{"compound": "cubic WPt10", "space_group": "#227", "system": "Pt–W antisite pair, charge: 0", "method": "ML-DFT-r2SCAN", "energy required to interchange two atoms on nearby lattice sites [eV]": 0.8}